Machine-learning estimates, not calculations

Q: What does surrogate r2SCAN+rVV10 give for Pnma Pt2Ge3(100) on C2/m Ni3Sn4(001)?
A: The interface separation energy is 2.66 J/m^2.

Q: What does surrogate r2SCAN+rVV10 give for P63/mmc ScTe(10-10) on F-43m CdS(111)A (remark: this method failed a lab check: work of separation)?
A: The interface separation energy is 0.67 J/m^2.

Q: What does surrogate r2SCAN+rVV10 give for Hf-terminated HfB2(0001) with a Mo(110) overlayer (remark: this method has passed no lab check, and failed one on pairs that react)?
A: The work of interfacial separation per unit area is 5.03 J/m^2.

Task: estimate the surrogate r2SCAN+rVV10 result for the hexagonal Nb2AlC(0001)/grossite CaAl4O7(100) interface (remark: this method failed a lab check: work of separation).
Answer: interface separation energy 2.26 J/m^2

Task: estimate the surrogate r2SCAN+rVV10 result for the L12 CuAu3(111)/trigonal GaAsO4(0001) interface (remark: this method failed a lab check: work of separation).
Answer: interface separation energy 1.19 J/m^2

Task: estimate the surrogate r2SCAN+rVV10 result for the cubic SrHg(110)/cubic PbS(100) interface (remark: this method failed a lab check: work of separation).
Answer: interface separation energy 1.06 J/m^2

Task: estimate the surrogate r2SCAN+rVV10 result for the trigonal Co2AlSi2(0001)/monoclinic NdNbO4(22-1) interface (remark: this method failed a lab check: work of separation).
Answer: interface separation energy 1.44 J/m^2

Q: What does surrogate r2SCAN+rVV10 give for the tetragonal CuAl2(110)/trigonal HfSe2(0001) interface (remark: this method failed a lab check: work of separation)?
A: The interface separation energy is 0.5 J/m^2.

Task: estimate the surrogate r2SCAN+rVV10 result for the hexagonal ZrB2(10-11)/cubic YNiBi(110) interface (remark: this method failed a lab check: work of separation).
Answer: interface separation energy 2.32 J/m^2

Q: What does surrogate r2SCAN+rVV10 give for Fd-3m C(111) on P-1 Mg2V2O7(001)?
A: The interface separation energy is 2.05 J/m^2.

Task: estimate the surrogate r2SCAN+rVV10 result for Fm-3m TaN(100) on P3121 IrGe4(10-11).
Answer: interface separation energy 2.02 J/m^2

Task: estimate the surrogate r2SCAN+rVV10 result for Fm-3m ZrO2(111) on P63mc GaN(0001)B.
Answer: interface separation energy 2.54 J/m^2

Task: estimate the surrogate r2SCAN+rVV10 result for B-terminated ScB2(11−21) with a Zn(0001) overlayer (remark: this method has passed no lab check, and failed one on pairs that react).
Answer: work of interfacial separation per unit area 2.52 J/m^2

Task: estimate the surrogate r2SCAN+rVV10 result for the fcc Cu(100)/CsCl-type LiTl(110) interface.
Answer: interface separation energy 2.08 J/m^2

Q: What does surrogate r2SCAN+rVV10 give for Pbcn BiVO4(010) on Fm-3m K2Pt(110)?
A: The interface separation energy is 0.79 J/m^2.

Task: estimate the surrogate r2SCAN+rVV10 result for the cubic PdCu3(111)/trigonal MgO2H2(0001) interface (remark: this method failed a lab check: work of separation).
Answer: interface separation energy 0.49 J/m^2

Task: estimate the surrogate r2SCAN+rVV10 result for Fm-3m YPo(100) on Im-3m W(110).
Answer: interface separation energy 1.97 J/m^2

Q: What does surrogate r2SCAN+rVV10 give for the hexagonal Hf(10-11)/hexagonal GaN(0001)B interface (remark: this method failed a lab check: work of separation)?
A: The interface separation energy is 4.25 J/m^2.

Q: What does surrogate r2SCAN+rVV10 give for Pm-3m TiIr3(100) on Im-3m Ir3Ge7(100)?
A: The interface separation energy is 4.11 J/m^2.

Task: estimate the surrogate r2SCAN+rVV10 result for TiN(001) on LaInO3(010) (orthorhombic perovskite structure) (remark: this method failed a lab check: a work of adhesion's change between two substrates).
Answer: work of interfacial separation per unit area 2.54 J/m^2

Q: What does surrogate r2SCAN+rVV10 give for the cubic RuSi(100)/β-Mg2Si(110) interface?
A: The interface separation energy is 2.45 J/m^2.

Task: estimate the surrogate r2SCAN+rVV10 result for the face-centered cubic Ag(100)/tetragonal BaTe2(101) interface (remark: this method failed a lab check: work of separation).
Answer: interface separation energy 1.2 J/m^2

Q: What does surrogate r2SCAN+rVV10 give for Im-3m Na(110) on P21/m HfS3(001) (remark: this method failed a lab check: work of separation)?
A: The interface separation energy is 1.24 J/m^2.

Q: What does surrogate r2SCAN+rVV10 give for the cubic YPd3(110)/cubic Li2S(110) interface (remark: this method failed a lab check: work of separation)?
A: The interface separation energy is 1.64 J/m^2.